According to an ML model of a dielectric-dependent hybrid+SOC, the LaAlxSc1−xO3 (x = 0.5)/KTaxNb1−xO3 (x = 0.5) heterojunction, (001) orientation, at the in-plane lattice constant of SrTiO3 (remark: this method failed a lab check) has a valence band lineup (first layer measured from the second layer) of 0.03 eV.